# Values estimated by a neural network for known or invented materials

According to ML-r2SCAN+rVV10, Fm-3m ScAs(100) on F-43m ZrCoBi(100) (remark: this method failed a lab check) has an ideal work of separation (W_sep) of 1.82 J/m^2.

According to ML-r2SCAN with hybrid band edges, amorphous Pr₂O₃ in contact with GaN (remark: a learned potential made the glass; this method failed a lab check; 4f levels left out) has a conduction band offset (Pr₂O₃ minus GaN) of 1.36 eV.

At the ML-r2SCAN level, a neutral Ta vacancy defect (Vac_Ta) in CdTa₂O₆ (Pnma) (Ta-rich chemical potentials) shows an energy of formation of 15.79 eV.

According to ML-r2SCAN with hybrid band edges, amorphous Ga₀.₈Y₀.₂O₁.₅ in contact with MoS₂ monolayer (remark: a learned potential made the glass; this method failed a lab check) has a conduction band offset (Ga₀.₈Y₀.₂O₁.₅ minus MoS₂) of 0.92 eV.